C18H18N4O6 (space group P1) | ML-r²SCAN (remark: without LO-TO splitting) | highest optical phonon frequency at Γ: 3294 cm⁻¹
Ce2SrF6 (space group #162) | ML-r2SCAN+U (remark: without LO-TO splitting) | highest optical phonon frequency at Γ: 347 cm⁻¹